{"formula": "Bi40Te60 glass (at.%)", "xc": "ML-r²SCAN+rVV10", "remark": "a learned potential made the glass", "Young's modulus [GPa]": 22.6}
{"formula": "(HfO2)0.39(SiO2)0.34(WO3)0.27 glass", "xc": "ML-r²SCAN+rVV10", "remark": "a learned potential made the glass", "Young's modulus [GPa]": 63}
{"formula": "Si30C61N9 glass (at.%, ρ = 3.108 g/cm³)", "xc": "ML-r²SCAN+rVV10", "remark": "a learned potential made the glass", "Young's modulus [GPa]": 344}
{"formula": "amorphous As54Zn36Zr10 oxide", "xc": "ML-r²SCAN+rVV10", "remark": "a learned potential made the glass", "Young's modulus [GPa]": 69}
{"formula": "amorphous Al85Ir15 oxide", "xc": "ML-r²SCAN+rVV10", "remark": "a learned potential made the glass", "Young's modulus [GPa]": 154}
{"formula": "Ge15Te66Se19 glass", "xc": "ML-r²SCAN+rVV10", "remark": "a learned potential made the glass", "Young's modulus [GPa]": 18.0}
{"formula": "(MgO)0.37(ZrO2)0.35(ZnO)0.28 glass", "xc": "ML-r²SCAN+rVV10", "remark": "a learned potential made the glass", "Young's modulus [GPa]": 121}
{"formula": "amorphous Si45Ga23H18Mo14 oxide", "xc": "ML-r²SCAN+rVV10", "remark": "a learned potential made the glass", "Young's modulus [GPa]": 56}
{"formula": "amorphous Hf50Y33Si17 oxide", "xc": "ML-r²SCAN+rVV10", "remark": "a learned potential made the glass", "Young's modulus [GPa]": 123}
{"formula": "Mo55Si9B36 glass", "xc": "ML-r2SCAN", "remark": "a learned potential made the glass; the modulus is about 15% above a fully relaxed glass's", "Young's modulus [GPa]": 258}
{"formula": "Ge39As31S30 glass", "xc": "ML-r²SCAN+rVV10", "remark": "a learned potential made the glass", "Young's modulus [GPa]": 40.0}
{"formula": "(TeO2)0.71(SnO2)0.24(GeO2)0.05 glass", "xc": "ML-r²SCAN+rVV10", "remark": "a learned potential made the glass", "Young's modulus [GPa]": 54}
{"formula": "Ge9Sb30Te61 glass", "xc": "ML-r²SCAN+rVV10", "remark": "a learned potential made the glass", "Young's modulus [GPa]": 21.0}
{"formula": "Sr0.57Zr0.24Si0.15Al0.04O0.69N0.48 glass", "xc": "ML-r²SCAN+rVV10", "remark": "a learned potential made the glass", "Young's modulus [GPa]": 75}
{"formula": "(SiO2)0.817(Y2O3)0.118(P2O5)0.065 glass", "xc": "ML-r²SCAN+rVV10", "remark": "a learned potential made the glass", "Young's modulus [GPa]": 68}
{"formula": "amorphous Si3Ge76S21", "xc": "ML-r²SCAN+rVV10", "remark": "a learned potential made the glass", "Young's modulus [GPa]": 68}
{"formula": "Hf6As28Sb33Se33 glass", "xc": "ML-r²SCAN+rVV10", "remark": "a learned potential made the glass", "Young's modulus [GPa]": 27.2}
{"formula": "amorphous Ge21Sn5Te59Se15", "xc": "ML-r²SCAN+rVV10", "remark": "a learned potential made the glass", "Young's modulus [GPa]": 19.9}
{"formula": "Co64Si6B30 glass", "xc": "ML-r2SCAN", "remark": "a learned potential made the glass; the modulus is about 15% above a fully relaxed glass's", "Young's modulus [GPa]": 209}
{"formula": "(Al2O3)0.8(La2O3)0.105(HfO2)0.095 glass", "xc": "ML-r²SCAN+rVV10", "remark": "a learned potential made the glass", "Young's modulus [GPa]": 138}
{"formula": "amorphous Sn52Si24Mg24 oxide", "xc": "ML-r²SCAN+rVV10", "remark": "a learned potential made the glass", "Young's modulus [GPa]": 110}
{"formula": "amorphous Bi41Si39Zr20 oxynitride with 43% N", "xc": "ML-r²SCAN+rVV10", "remark": "a learned potential made the glass", "Young's modulus [GPa]": 92}
{"formula": "Sn60Te11Se29 glass", "xc": "ML-r²SCAN+rVV10", "remark": "a learned potential made the glass", "Young's modulus [GPa]": 31.1}
{"formula": "(Ga2O3)0.544(ZnO)0.336(In2O3)0.056(SnO2)0.064 glass", "xc": "ML-r²SCAN+rVV10", "remark": "a learned potential made the glass", "Young's modulus [GPa]": 110}
{"formula": "amorphous Sn34Ga33In22W11 oxide", "xc": "ML-r²SCAN+rVV10", "remark": "a learned potential made the glass", "Young's modulus [GPa]": 109}
{"formula": "Sr49Cu41B10 glass", "xc": "ML-r2SCAN", "remark": "a learned potential made the glass; the modulus is about 15% above a fully relaxed glass's", "Young's modulus [GPa]": 24.2}
{"formula": "Ge28Se64S8 glass", "xc": "ML-r²SCAN+rVV10", "remark": "a learned potential made the glass", "Young's modulus [GPa]": 13.6}
{"formula": "amorphous Si61Al23Ca11Ti5 oxide", "xc": "ML-r²SCAN+rVV10", "remark": "a learned potential made the glass", "Young's modulus [GPa]": 73}
{"formula": "Ge11As54Te7S28 glass", "xc": "ML-r²SCAN+rVV10", "remark": "a learned potential made the glass", "Young's modulus [GPa]": 22.2}
{"formula": "amorphous In45Sn32Si23 oxide", "xc": "ML-r²SCAN+rVV10", "remark": "a learned potential made the glass", "Young's modulus [GPa]": 102}
{"formula": "(GeO2)0.964(Al2O3)0.036 glass", "xc": "ML-r²SCAN+rVV10", "remark": "a learned potential made the glass", "Young's modulus [GPa]": 45.0}
{"formula": "Ge0.84B0.11Mg0.05O1.624N0.18 glass", "xc": "ML-r²SCAN+rVV10", "remark": "a learned potential made the glass", "Young's modulus [GPa]": 54}